Provenance: each value below was estimated by a machine-learned model emulating the named method, and none was calculated or measured. Some random noise has been added.

For reference, the ML-predicted r²SCAN segregation energy (energy change on moving the dopant from inside the semiconductor to its most stable interface site) for one indium atom in place of a host Si atom in the interfacial region of Ti₂AlN/Si(110) (remark: an idealized interface) is -1.4 eV.
Based on ML-predicted r²SCAN, the interface segregation energy for a single chromium interstitial at an interface site in the YB₁₂/Si(110) stack (remark: an idealized interface) is estimated at -2.40 eV.
The ML-predicted r²SCAN prediction for the best-site segregation energy of the Sc_i defect at the buried interface of Na-covered Ge(111) (remark: an idealized interface) is -1.11 eV.
For a substitutional magnesium atom at the interface between Al (fcc) and Si(111) (remark: an idealized interface), we find the ML-predicted r²SCAN bulk-to-interface transfer energy (dopant energy at the best interface site minus that in the semiconductor) to be -2.19 eV.
The best-site segregation energy (interface minus semiconductor interior) obtained with ML-predicted r²SCAN for one aluminum atom in place of a host Si atom at the interface between a-SiO₂ and SiGe₃(001) (remark: an idealized interface; a learned potential made the glass) is -0.7 eV.
The energy of segregation (dopant at the optimal interface site minus dopant in the semiconductor) obtained with ML-predicted r²SCAN for an interface between La and Si(110) containing a single oxygen interstitial (remark: an idealized interface) is -2.6 eV.
In the ML-predicted r²SCAN description of an interstitial chromium atom at the interface of Yb on Si(111) (remark: an idealized interface), the bulk-to-interface segregation energy is -0.7 eV.
Note on an interface between a-Ga₂O₃ and Si(001) containing a single carbon interstitial (remark: an idealized interface; a learned potential made the glass): segregation energy (best interface site versus semiconductor bulk, negative values favour pile-up) with ML-predicted r²SCAN is -0.3 eV.
